# Approximate values from a learned model for possibly hypothetical materials (not first-principles results)

orthorhombic CaCuMg [F222] was studied in ML-r²SCAN, where its permittivity at 633 nm (ε1) equals -15.

tetragonal Sr₂In₂O₅ [I4̄m2] was studied in ML-r²SCAN, where its hole mass (along c) equals 1.2 m_e.

Within ML-r²SCAN+rVV10, monoclinic CaTeH [C2/m] is found to have a vibrational free energy (1000 K) of -306 meV/atom.

monoclinic Na₂CaGe₂S₆ [Cc] was studied in ML-r²SCAN shifted to the HSE06 gap, where its direct absorption at 589 nm equals 0 per μm.